Surrogate-model predictions

| Crystal | Space group | Case | Functional | Remark | Result |
|---|---|---|---|---|---|
| zinc-blende GaAs | F-43m | As on Ga's site next to Sr on Ga's site | surrogate HSE | - | E_bind (positive if bound) for As_Ga^2+ + Sr_Ga^- → (As_Ga–Sr_Ga)^+ 0.82 eV |
| CaF2 | Fm-3m | migration of the tantalum interstitial, fluorite-type, triply positive | estimated r²SCAN | - | migration barrier 2.55 eV |
| GaN | P6_3mc | cadmium–vacancy pair moving on the gallium sublattice, wurtzite, triply negative | ML-estimated r²SCAN | - | migration barrier 2.2 eV |
| SiC | F-43m | Cl migration by the vacancy mechanism, 3C, on Si's site, paired with a vacancy of Si, charge -2 | ML-r²SCAN | - | migration barrier 4.34 eV |
| β-Ga2O3 | - | nitrogen-yttrium pair (N_i–Y_Ga) | ML-estimated HSE | shallow levels aren't counted | (+/0) charge transition level below the CBM 1.88 eV |
| Al2O3 | R-3c | migration of the bismuth interstitial, corundum, triply positive | ML-estimated HSE | - | migration barrier 2.84 eV |
| C-type Sc2O3 | - | gallium-aluminum pair (Ga_Sc–Al_Sc) | ML-predicted HSE | - | E_bind (positive if bound) for EF at midgap 0.15 eV |
| W | Im-3m | oxygen–vacancy pair moving on the tungsten sublattice, bcc | ML-predicted r²SCAN | - | migration barrier 1.73 eV |
| rutile GeO2 | P4_2/mnm | lithium-scandium pair (Li_i–Sc_Ge) | ML-predicted HSE | - | E_bind (positive if bound) for Sc_Ge^0 + Li_i^+ → (Sc_Ge–Li_i)^+ 0.31 eV |
| monoclinic ZrO2 | - | zirconium-silicon pair (Zr_O–Si_Zr) | ML-estimated HSE | - | E_bind (positive if bound) for neutral pair from neutral constituents 2.57 eV |
| β-Si3N4 | - | vacancy-iron pair (Va_N–Fe_Si) | estimated HSE | - | E_bind (positive if bound) for EF at the VBM 1.22 eV |
| GaP | F-43m | C migration by the vacancy mechanism, zinc-blende, on P's site, paired with a vacancy of P, charge -2 | ML-estimated r²SCAN | - | migration barrier 2.64 eV |
| w-AlN | - | tungsten-sulfur pair (W_Al–S_N) | ML-estimated HSE | - | E_bind (positive if bound) for S_N^+ + W_Al^- → (S_N–W_Al)^0 1.49 eV |
| diamond cubic Si | Fd-3m | O on Si's site next to interstitial vanadium (V, which isn't a vacancy) | estimated HSE | - | E_bind (positive if bound) for O_Si^0 + vanadium_i^0 → (O_Si–vanadium_i)^0 2.24 eV |
| wurtzite BeO | - | vanadium interstitial neighboring oxygen-site chlorine | ML-predicted HSE | - | E_bind (positive if bound) for Cl_O^- + vanadium_i^- → (Cl_O–vanadium_i)^2- 2.35 eV |
| zinc-blende ZnSe | F-43m | vacancy of Se next to interstitial F | ML-HSE | - | E_bind (positive if bound) for Va_Se^2+ + F_i^- → (Va_Se–F_i)^+ 1.48 eV |
| bixbyite In2O3 | Ia-3 | N on O's site next to Ni on In's site | ML-predicted HSE | - | E_bind (positive if bound) for N_O^4+ + Ni_In^0 → (N_O–Ni_In)^4+ 2.26 eV |
| m-HfO2 | - | nitrogen-lithium pair (N_i–Li_i) | ML-HSE | - | E_bind (positive if bound) for Li_i^+ + N_i^2+ → (Li_i–N_i)^3+ -0.17 eV |
| α-SnO | P4/nmm | sodium-indium pair (Na_Sn–In_Sn) | surrogate HSE | - | E_bind (positive if bound) for In_Sn^- + Na_Sn^- + 2 h⁺ → (In_Sn–Na_Sn)^0 0.14 eV |
| Ge | Fd-3m | migration of the antimony interstitial, diamond-cubic, singly positive | surrogate r²SCAN | - | migration barrier 0.91 eV |
| GaSb | F-43m | migration of the molybdenum interstitial, zinc-blende, net charge 0 | ML-predicted r²SCAN | - | migration barrier 0.83 eV |
| A-La2O3 | - | manganese-carbon pair (Mn_La–C_O) | ML-estimated HSE | - | E_bind (positive if bound) for EF at the CBM -0.26 eV |
| cubic Y2O3 | Ia-3 | N on O's site next to interstitial F | ML-predicted HSE | shallow levels aren't counted | (-/2-) charge transition level above the VBM 2.91 eV |
| fluorite CeO2 | - | selenium-fluorine pair (Se_O–F_O) | ML-estimated HSE | shallow levels aren't counted | (7+/5+) charge transition level above the VBM 0.66 eV |